Estimated by a model fitted to DFT

crystal  functional  remark  work of separation [J m⁻²]
cubic cadmium sulfide (110)/cubic copper(I) iodide (100) junction  ML-predicted r2SCAN+rVV10  -  0.4
VTc(111)/copper dialuminide (110) junction  ML-predicted r2SCAN+rVV10  -  4.5
pentaniobium trisilicide (100)/rubidium tetrafluoroaluminate (001) junction  ML-predicted r2SCAN+rVV10  this method failed a lab check: work of separation  0.3
Zr5Al3C(10-10)/Nb2B3(010) junction  ML-predicted r2SCAN+rVV10  -  3.7
Pd3B(001)/copper tantalum sulfide (110) junction  ML-predicted r2SCAN+rVV10  this method failed a lab check: work of separation  1.4
nickel diantimonide (010)/manganese titanate (01-12) junction  ML-predicted r2SCAN+rVV10  this method failed a lab check: work of separation  0.7
tin(100)/chromium monoboride (111) junction  ML-predicted r2SCAN+rVV10  -  1.9
Zr5Te6(11-20)/MgCu2(110) junction  ML-predicted r2SCAN+rVV10  -  2
aluminum arsenide (111)A/lanthanum oxyselenide (0001) junction  ML-predicted r2SCAN+rVV10  -  1.9
ruthenium dioxide (101)–cobalt(0001) interface  ML-predicted r2SCAN+rVV10  this method has passed no lab check, and failed one on pairs that react  3
Pd3S(111)/molybdenum monoboride (001) junction  ML-predicted r2SCAN+rVV10  -  3.6
ZrGeTe4(010)/gadolinium scandate (100) junction  ML-predicted r2SCAN+rVV10  -  0.3